Machine-learning estimates, not calculations

| compound | symmetry | case | functional | result |
|---|---|---|---|---|
| zinc-blende GaP | F-43m | first-neighbour pair formed by the C_P substitutional defect and an interstitial Co atom | surrogate HSE06 | energy gain upon C_P(-1) + Co_i(0) → C_P–Co_i(-1) 0.34 eV |
| HfO2 | Pca21 | K on Hf's site next to interstitial C | ML-HSE06 | binding energy (positive if they attract) (K_Hf(-3) + C_i(0) → K_Hf–C_i(-3)) 0.85 eV |